Ta8SbSe (P4, No. 75) was studied in ML-r²SCAN (remark: without LO-TO splitting), where its highest Γ-point phonon frequency equals 227 1/cm.

bilayer FeCl2 was studied in ML-r²SCAN+rVV10 (remark: this method failed a lab check), where its W_sep equals 0.207 J/m^2.

Within ML-r²SCAN, the (100) surface of ordered Ta1.75Nb0.25N3F (P2, No. 3) is found to have an E_vac − E_VBM of 6.81 eV.

Within ML-r²SCAN+rVV10 with HSE06 band edges, monoclinic dicopper tin trisulfide (010) covered by cubic YPd3(111) (remark: this method failed a lab check) is found to have a Schottky barrier Φ_n of -0.10 eV.

the AgTaxNb1−xO3 (x = 0.25)/potassium niobate heterojunction, strained to Ca0.5Pb0.5Hf0.25Sn0.75O3 (001) was studied in an ML model of a dielectric-dependent hybrid with spin–orbit coupling (remark: this method failed a lab check), where its VBO (AgTa0.25Nb0.75O3 relative to KNbO3) equals 0.48 eV.

tokyoite (Ba2MnV2O9H) (temperature: 300 K) was studied in ML-r²SCAN+U, where its k_L (no isotope scattering) equals 1.61 W/(m K).

Within ML-r²SCAN, the a-SiO2/a-HfO2 interface with Al–Ge oxide interlayer (cation ratio 50:50) (remark: a learned potential made the glass; this method failed a lab check; the HfO2 is largely crystalline) is found to have a V_t shift of 0.121 V.

MnSnB2O6 (P-1, No. 2) was studied in ML-r²SCAN+U (remark: without LO-TO splitting), where its highest Γ-point phonon frequency equals 1296 1/cm.

Within ML-RPBE, the (001) surface of ordered La6In0.5Ga0.5Se5 (P2/m, No. 10) is found to have a DFT (RPBE) adsorption energy for O* of -1.56 eV.

melt-quenched amorphous Zr0.55Si0.45O2 was studied in ML-r²SCAN+rVV10 (remark: a learned potential made the glass), where its formation energy equals -3.31 eV per atom.

Within ML-r²SCAN+rVV10 with HSE06 band edges, I41/a BaMoO4(101) on Pa-3 SrN2O6(110) is found to have a VBO (BaMoO4 relative to SrN2O6) of 1.07 eV.

InTl2CsCl4 (P2/m, No. 10) was studied in ML-r²SCAN+rVV10, where its m_e* equals 0.43 mₑ.